Task: estimate the ML-r2SCAN result for NaLa5Te8 (space group I-4).
Answer: electron band mass 0.7 m0

Task: estimate the ML-r²SCAN+rVV10 result for monoclinic Hf<sub>7</sub>SnAs<sub>2</sub>Pt<sub>7</sub>S<sub>30</sub> (space group No. 4).
Answer: estimated bandgap 0.6 eV

Task: estimate the ML-HSE06 result for orthorhombic Sn<sub>2</sub>SiSe<sub>4</sub> (space group No. 19).
Answer: estimated bandgap 1.9 eV

Q: What does ML-r2SCAN give for a NbS contact on 4H-SiC(0001)?
A: The interfacial energy per unit area (γ<sub>int</sub>) is 1.6 J/m2.

Q: What does ML-r2SCAN give for Zr<sub>0.81</sub>W<sub>0.19</sub>O<sub>2.19</sub> glass (remark: a learned potential made the glass)?
A: The static k value is 21.

Task: estimate the ML-HSE06 result for IrPTe (space group Pmma) (remark: without LO-TO splitting).
Answer: highest-frequency Γ mode without LO–TO splitting 441 cm^-1

Q: What does ML-r²SCAN+rVV10 with HSE06 band edges give for R-3 ZnSnF6(01-12) on F-43m InAs(111)A, fit 2?
A: The valence band offset E<sub>v</sub>(ZnSnF<sub>6</sub>) − E<sub>v</sub>(InAs) is -5.6 eV.

Task: estimate the ML-r2SCAN result for LiSmSiO4 (space group C2).
Answer: static dielectric constant κ 11

Q: What does ML-r2SCAN give for non-crystalline Co<sub>0.56</sub>Hf<sub>0.22</sub>Zr<sub>0.15</sub>B<sub>0.07</sub> (remark: a learned potential made the glass)?
A: The density ρ is 10.1 g cm⁻³.

Task: estimate the ML-r2SCAN result for non-crystalline Cr<sub>0.53</sub>Hf<sub>0.07</sub>B<sub>0.4</sub> (remark: a learned potential made the glass).
Answer: density ρ 7.4 g cm⁻³

Q: What does an ML model of a dielectric-dependent hybrid + spin-orbit coupling give for the SrSn<sub>x</sub>Ti<sub>1−x</sub>O<sub>3</sub> (x = 0.75)/KTaO<sub>3</sub> interface grown on LaScO<sub>3</sub>(001) (remark: this method failed a lab check)?
A: The valence band offset E<sub>v</sub>(SrSn<sub>0.75</sub>Ti<sub>0.25</sub>O<sub>3</sub>) − E<sub>v</sub>(KTaO<sub>3</sub>) is -0.3 eV.

Task: estimate the ML-r2SCAN result for non-crystalline Ta<sub>0.44</sub>Ni<sub>0.31</sub>La<sub>0.25</sub> (remark: a learned potential made the glass).
Answer: density ρ 10.9 g cm⁻³

Q: What does ML-BEEF-vdW give for SrPbHfGeO6 (space group F-43m)?
A: The estimated bandgap is 3.3 eV.

Task: estimate the ML-r²SCAN and r²SCAN+rVV10 result for monoclinic Al<sub>2</sub>GaAs<sub>3</sub> (space group No. 9).
Answer: static dielectric constant κ 11

Q: What does ML-r²SCANh give for tetragonal SnTiB<sub>2</sub>O<sub>7</sub> (space group No. 115)?
A: The high-frequency relative permittivity is 4.1.

Task: estimate the ML-r2SCAN result for the (103) facet of tetragonal Zn<sub>2</sub>PdZr<sub>3</sub> (space group No. 99).
Answer: γ<sub>surf</sub> 1.7 J/m2

Q: What does ML-r2SCAN give for AgGaSnSe4 (space group I-4) (temperature: 300)?
A: The mean κ<sub>lat</sub> at room temperature with no phonon–isotope scattering (r2SCAN phonon BTE) is 2.1 W/m·K.

Q: What does ML-r²SCAN with HSE06 band edges give for a Nb<sub>4</sub>N<sub>5</sub> contact on ZnO(000-1) (remark: this method failed a lab check)?
A: The electron Schottky barrier is 0.2 eV.

Q: What does ML-r²SCAN+rVV10 with HSE06 band edges give for Li<sub>Mg</sub> in tetragonal AlMg<sub>2</sub>AgSe<sub>4</sub> (space group No. 121) (at the allowed chemical potentials that minimize its formation energy) (remark: further charges may be stable)?
A: The formation energy ΔE<sub>f</sub> with the Fermi level at the center of the bandgap is 0.1 eV.

Task: estimate the ML-HSE06 result for Sb on B's site in BSb (space group P63mc) (remark: further charges may be stable).
Answer: charge-state transition level (0/+) referenced to the VBM 0.8 eV

Q: What does ML-r2SCAN give for a Pd<sub>2</sub>Si contact on O-terminated diamond(001)?
A: The interfacial energy per unit area (γ<sub>int</sub>) is -1.3 J/m2.

Q: What does ML-r2SCAN give for trigonal AlFe<sub>3</sub>Sr<sub>11</sub>Na<sub>11</sub>O<sub>3</sub>F<sub>39</sub> (space group No. 143)?
A: The E<sub>f</sub> is -3.5 eV atom⁻¹.

Q: What does ML-r2SCAN give for monoclinic In<sub>2</sub>BiO<sub>5</sub> (space group No. 15)?
A: The estimated bandgap is 0.1 eV.

Task: estimate the ML-r²SCAN+rVV10 result for silicon yttrium hafnium oxynitride glass (Y/(Si+Y+Hf) = 0.18, Hf/(Si+Y+Hf) = 0.18, N/(N+O) = 0.47) (remark: a learned potential made the glass).
Answer: density ρ 4.6 g cm⁻³